| compound | symmetry | theory | result |
|---|---|---|---|
| orthorhombic HfZr2IrRh2In3 | Amm2, #38 | ML-r2SCAN | imaginary dielectric function ε2(633 nm) 21 |
| monoclinic Y8GaAl2 | C2/m, #12 | ML-r2SCAN | volume-normalized absorption cross section of a small nanosphere in water (700–1350 nm) 5.3 μm²/μm³ |
| triclinic C12H17Br2PO4 | P-1, #2 | ML-HSE06 | estimated Eg^dir 5.0 eV |
| tetragonal Ag2MgCl4 | I-42m, #121 | ML-r2SCAN+rVV10 shifted to the HSE06 gap | E_onset (direct absorption, α = 1/μm) 4.2 eV |